| compound | space group | system | functional | result |
|---|---|---|---|---|
| Fe2Bi2O5 | Pnma | at 300 K | ML-DFT-r2SCAN | median mean free path (MFP) of heat-conducting phonons 26.6 nm |
| interface of In0.375Al0.625Sb with In0.875Ga0.125Sb, coherently strained to (001)-oriented InP | - | - | ML-HSE06 + spin-orbit coupling | estimated energy gap of the second layer 0.119 eV |
| Au2YO4 | C2/c | - | ML-DFT-r2SCAN | density of states effective mass for electrons 5.7 m0 |
| La6C2Te3O | C2/m | - | ML-DFT-r2SCAN | volume-normalized absorption cross section of a small nanosphere in water (400–700 nm) 9.8 μm²/μm³ |
| Mg3Ta8Cr | P3m1 | - | ML-DFT-r2SCAN | universal anisotropy factor A_U 0.250 |
| Ga2Sn2Th5 | Cmce | - | ML-DFT-r2SCAN | N(E_F) including spin-orbit coupling 0.81 per eV per atom |
| Ga2SiO4CN2 | P-1 | - | ML-DFT-r2SCAN | phonon free energy F_ph(1000 K) -143 meV atom⁻¹ |
| C10H14F2N8O3 | P-1 | - | ML-r2SCAN+rVV10 | estimated min. direct gap 3.38 eV |